# Predictions of a model fitted to DFT for materials that may not exist (not simulated directly)

ML-r2SCAN+rVV10 run on amorphous 78HfO2·17.7Y2O3·4.3Al2O3 (remark: a learned potential made the glass) finished: formation energy = -3.75 eV/atom
ML-r2SCAN+rVV10 run on F-43m ZnS(110) on P63/m Sr3GaN3(10-11) (remark: this method failed a lab check) finished: ideal work of separation (W_sep) = 1.14 J/m²
ML-r2SCAN+rVV10 run on triclinic Ag2KIBr2 (space group P1, #1) finished: mh = 1.46 m0
ML-DFT-HSE06 run on InSi53 (space group F-43m) finished: estimated energy gap = 0.00 eV
ML-r2SCAN with HSE06 band edges run on orthorhombic barium yttrium oxide (space group Pnma, #62), F dopant on an O site (remark: further charges may be stable) finished: (0/+1) donor level above the valence band = 4.83 eV
ML-HSE06 + SOC run on InAlAs (In content 18.75%)–In0.5Al0.25Ga0.25P heterointerface, coherently strained to (001)-oriented GaAs (remark: this method failed a lab check) finished: conduction band offset ΔEc (positive if lower in In0.1875Al0.8125As) = 0.10 eV
ML-r2SCAN+rVV10 run on orthorhombic calcium antimonide (Ca5Sb2) (space group Cmcm, #63), neutral vacancy on the Ca sublattice, Ca-rich finished: defect formation enthalpy ΔHf = 0.69 eV
ML-r2SCAN+rVV10 run on amorphous Sb30Al14Ga56 (remark: a learned potential made the glass) finished: elastic modulus (E) = 60 GPa